Rough figures, taken from calculations and perturbed at random

Compound & Space group & System & Method & Remark & Result \\
\hline
zinc-blende ZnS & - & Cl occupying one S site and a vacant S site side by side & approximate HSE06 & - & complex binding energy with E_F at mid-gap 0.34 eV \\
α-Al2O3 & - & nearest-neighbour pair of substitutional Mg on the Al site and a single Ge atom replacing Al & approximate HSE06 & - & binding energy (positive if they attract) (Ge_Al(+1) + Mg_Al(0) → Ge_Al–Mg_Al(+1)) -0.21 eV \\
4H-SiC & - & sulfur atom occupying a carbon site next to interstitial fluorine & approximate HSE06 & - & pair binding energy (S_C(+2) + F_i(-1) → S_C–F_i(+1)) 0.91 eV \\
β-Si3N4 & P63/m & vacancy on the N sublattice paired with a vacancy on the Si sublattice at nearest-neighbour distance & approximate HSE06 & v_Si can rearrange into a lower defect & charge-conserving binding energy for v_N(-1) + v_Si(-2) → v_N–v_Si(-3) 5.14 eV \\
m-HfO2 & - & Mg_Hf substitution paired with W substituting for Hf & approximate HSE06 & - & binding energy associated with Mg_Hf(-2) + W_Hf(+1) → Mg_Hf–W_Hf(-1) 0.91 eV \\
C & Fd-3m & N_C-H_i complex & approximate HSE06 & - & neutral binding energy 4.48 eV \\
zircon-type HfSiO4 & - & Al substituting for Si paired with substitutional Ti on the Hf sublattice & approximate HSE06 & - & binding energy associated with Al_Si(0) + Ti_Hf(0) → Al_Si–Ti_Hf(0) 0.02 eV \\
HfZrO4 & Pc & complex of N in place of one O atom and Ti substituting for Hf, an ordered alloy & approximate HSE06 & - & reaction energy gain for N_O(+1) + Ti_Hf(0) → N_O–Ti_Hf(+1) 0.87 eV \\
Si2N2O & Cmc21 & V_N-V_Si complex & approximate HSE06 & v_N–v_Si(-1) can rearrange into a lower defect; v_N–v_Si can rearrange into a lower defect; v_N can rearrange into a lower defect; the host may rearrange around v_Si(-2); v_Si can rearrange into a lower defect & complex binding energy for total charge -1 5.19 eV \\
cubic BN & - & complex of an O atom occupying a N site and the N vacancy & approximate HSE06 & O_N–v_N can rearrange into a lower defect; v_N can rearrange into a lower defect & binding energy (positive if they attract) (between neutral defects) 2.45 eV \\
cubic Sc2O3 & Ia-3 & F_O-Mg_Sc complex & approximate HSE06 & - & neutral-state association energy 5.08 eV \\
α-GaN & - & Mg_Ga substitutional defect next to the Be-on-Ga substitution & approximate HSE06 & - & binding energy of the -2 complex -0.34 eV \\
c-Si & - & Al_Si-Bi_Si complex & approximate HSE06 & - & binding energy (Fermi level at the valence band's top) 0.35 eV \\
wurtzite ZnO & P63mc & In_Zn-Li_Zn complex & approximate HSE06 & a level of Li_Zn(0) may be missing; Li_Zn probably holds its hole too weakly here & binding energy evaluated at the valence band's top 0.67 eV \\
monoclinic ZrO2 & P21/c & N on O's site next to Nb on Zr's site & approximate HSE06 & - & binding energy of the pair in charge state -2 -0.22 eV \\
rutile GeO2 & - & V_Ge defect paired with Si on the Ge sublattice at nearest-neighbour distance & approximate HSE06 & Si_Ge–v_Ge can rearrange into a lower defect; v_Ge can rearrange into a lower defect & binding energy (positive if they attract) (Si_Ge(0) + v_Ge(-2) → Si_Ge–v_Ge(-2)) 0.14 eV \\
β-Ga2O3 & - & nearest-neighbour configuration of a single O interstitial and a single Ge atom replacing Ga & approximate HSE06 & - & fixed-charge binding energy (q = +1) -0.16 eV \\
zinc-blende GaP & - & substitutional Mg on the Ga sublattice next to interstitial H & approximate HSE06 & - & complex binding energy with E_F at the valence band's top 0.95 eV \\
wurtzite AlN & - & Y occupying one Al site directly beside a vacancy left by a missing Al atom & approximate HSE06 & Y_Al–v_Al(+1) can rearrange into a lower defect; Y_Al–v_Al can rearrange into a lower defect; the host may rearrange around Y_Al–v_Al(+1); v_Al can rearrange into a lower defect & energy released by the reaction Y_Al(0) + v_Al(+1) → Y_Al–v_Al(+1) 0.43 eV \\
cubic InP & F-43m & nearest-neighbour configuration of a single Cd atom replacing In and the Zn-on-In substitution & approximate HSE06 & the host may rearrange around Cd_In–Zn_In(0) & binding energy of the neutral pair 0.01 eV \\
α-quartz SiO2 & - & nearest-neighbor pair of substitutional boron on the silicon sublattice and an aluminum atom occupying a silicon site & approximate HSE06 & the host may rearrange around Al_Si–B_Si(+1) & association energy for Al_Si(0) + B_Si(+1) → Al_Si–B_Si(+1) 1.35 eV \\
zinc-blende GaSb & - & empty Sb lattice site and substitutional Be on the Ga site side by side & approximate HSE06 & v_Sb can rearrange into a lower defect & reaction energy gain for Be_Ga(-1) + v_Sb(+1) + 2 h⁺ → Be_Ga–v_Sb(+2) 1.1 eV \\
bixbyite In2O3 & - & complex of Ga at an In site and Ti on the In site & approximate HSE06 & - & association energy for Ga_In(0) + Ti_In(+1) → Ga_In–Ti_In(+1) -0.19 eV \\
SiGe, ordered as zinc blende (the real alloy is random) & - & substitutional Sn on the Ge site adjacent to an interstitial F atom & approximate HSE06 & Sn_Ge(0) can rearrange into a lower defect; F_i(+1) can rearrange into a lower defect; F_i can rearrange into a lower defect & binding energy (positive if they attract) (Sn_Ge(0) + F_i(+1) → Sn_Ge–F_i(+1)) 0.15 eV \\